At the ML-DFT-HSE06 level, HgI (space group P-3m1) shows an estimated lowest direct bandgap including spin-orbit interaction of 2.19 eV. At the ML-DFT-r2SCAN level, Zr2TiPd4Bi4 (space group Pm) shows a maximum plasma energy ħω_p of 2.36 eV. At the ML-DFT-r2SCAN level, Hf2Al2Ni3PdAu (space group P2/m) shows a minimum unscreened plasma energy over polarizations of 2.52 eV. According to ML-r²SCAN shifted to the HSE06 gap+SOC, RbNa2SbCl6 (space group R3) has a photon energy at which the direct absorption coefficient reaches 10 μm⁻¹ of 4.07 eV.